Values estimated by a neural network for possibly hypothetical materials

ML-r²SCAN predicts that TaNb14Ir (Cmmm) has a predicted bandgap of 0.0 eV.
ML-r²SCAN predicts that Sc10Al8ZnGa2Cu2 (P1) has a predicted bandgap of 0.0 eV.
ML-r²SCAN predicts that Y2Pt9Ga (P4/mmm) has a predicted bandgap of 0.0 eV.
ML-r²SCAN gives Sc3Ga3Sn2Ir (P4/mmm) a predicted bandgap of 0.0 eV.
ML-r²SCAN predicts that NaSbS2 (P21/c) has a predicted bandgap of 1.6 eV.
ML-r²SCAN predicts that TiGaIn (Cmcm) has a predicted bandgap of 0.0 eV.
ML-r²SCAN gives CaIrSn (I41md) a predicted bandgap of 0.0 eV.
ML-r²SCAN predicts that CaMgFe2O5 (C2/m) has a predicted bandgap of 1.3 eV.
ML-r²SCANh predicts that Sr8Pt7ZrTe8O48 (P312) has a predicted bandgap of 3.8 eV.
ML-SCAN gives GaRh2O6 (P42/mnm) a predicted bandgap of 0.0 eV.
ML-r²SCAN gives RuNi2Pt3 (P-3m1) a predicted bandgap of 0.0 eV.
ML-vdW-DF3-opt2 gives Sc2S (F-43m) a predicted bandgap of 0.0 eV.